Rough figures, taken from calculations and perturbed at random

{"compound": "monoclinic HfO2", "system": "fluorine interstitial defect next to substitutional barium on the hafnium site (F_i–Ba_Hf)", "method": "approximate DFT-HSE06", "remark": "Ba_Hf–F_i can rearrange into a lower defect; the host may rearrange around Ba_Hf(0); F_i can rearrange into a lower defect", "pair binding energy (isolated defects minus complex) for (Ba_Hf-F_i)^{-} formed from Ba_Hf^{0} + F_i^{-} [eV]": 1.72}